Approximate values from a learned model:

β-(Al0.625Ga0.375)2O3–β-Al0.25In0.25Ga1.5O3 heterointerface, strained to β-Ga2O3 (001) by an ML model of a dielectric-dependent hybrid+SOC (remark: this method failed a lab check) → conduction band offset of β-Al0.25In0.25Ga1.5O3 with respect to β-Al1.25Ga0.75O3 -1.09 eV
Rb6Si2O7 (P21/c) by ML-evGW0 → estimated E_gap 6.61 eV
Ra6Ba2P3Br4N (P2/c, No. 13) by ML-HSE06 → estimated E_gap 1.63 eV
Mg2Ge2As3P (C2, No. 5), As vacancy by ML-HSE06 (remark: further charges may be stable) → trap level E_t − E_v (0/−) 0.70 eV
Ba2CrRuO6 (P-3m1), (10-14) surface, from the bulk band edges by ML-HSE06 → ionisation energy 5.60 eV
Sb3Pt deposited on a-Al2O3, with 4.5 O/nm² at the interface by ML-r²SCAN (remark: a learned potential made the glass; this method failed a lab check) → effective work function 5.32 eV
amorphous Te69W22Se9 by ML-r²SCAN+rVV10 (remark: a learned potential made the glass) → formation energy E_f -0.08 eV per atom
solid solution of selenium in copper at a temperature of 650 K by ML-r²SCAN → GB segregation free energy -0.81 eV
Ga2SeS2(010) (Cc, No. 9) by ML-r²SCAN → ionisation energy 6.11 eV
Pd4Lu3(0001) (R-3, No. 148) by ML-r²SCAN+rVV10 → work function Φ 3.67 eV
stannite-type SnZnAg2S4 by ML-r²SCAN → high-frequency dielectric constant 6.92
ReB2 on CdSe(000-1) by ML-r²SCAN → specific interface energy γ_i 2.34 J m-2
InPd4As (Pnma, No. 62) by ML-r²SCAN → bulk modulus 143 GPa
hexagonal TaSi2(10-10)/rhombohedral KHoS2(10-14) stack by ML-r²SCAN+rVV10 with HSE06 band edges (remark: this method failed a lab check; 4f levels left out) → barrier height Φ_Bn 0.82 eV
MgSnP2 (Pna21), P vacancy by ML-DD-RSH-CAM (remark: further charges may be stable) → trap level E_t − E_v (+/0) 1.05 eV
PdCu deposited on CdSe(10-10) by ML-r²SCAN → specific interface energy γ_i 0.67 J m-2
InSc2C MAX phase by ML-PBEsol → intrinsic resistivity at 300 K 22.0 μΩ cm
SiAsS (Pnna, No. 52) by ML-r²SCAN and r²SCAN+rVV10 → high-frequency dielectric constant 7.04
CaMg2Al2P4 (Cm) by ML-HSE06 → high-frequency dielectric constant 7.48
Ni3Nb2B2 (Cmmm, No. 65) by ML-r²SCAN, quasi-harmonic to first order → average linear CTE at 300 K (r2SCAN) 7.8 10⁻⁶/K
SrZrO3–KTa0.5Nb0.5O3 heterointerface, strained to PrScO3 (001) by an ML model of a dielectric-dependent hybrid+SOC (remark: this method failed a lab check) → valence band offset of SrZrO3 with respect to KTa0.5Nb0.5O3 -0.49 eV
amorphous Pd30Co28Si27B15 by ML-r²SCAN (remark: a learned potential made the glass; the modulus is about 15% above a fully relaxed glass's) → Young modulus 136 GPa
Ba4CaC4N8F2(100) (P2_1/c, No. 14), from the bulk band edges by ML-r²SCAN → ionisation energy 5.57 eV
Ni5Ga (P3112) by ML-HSE06 → estimated E_gap 0.00 eV